Learned estimates of DFT results for known or invented materials.

Calculations on Ru7RhB16 [Pm] with ML-r²SCAN yield an unscreened plasma frequency of 3.32 eV.
With ML-r²SCAN, we obtain for Sc2ZrGeN [Cmcm] an unscreened plasma frequency of 3.21 eV.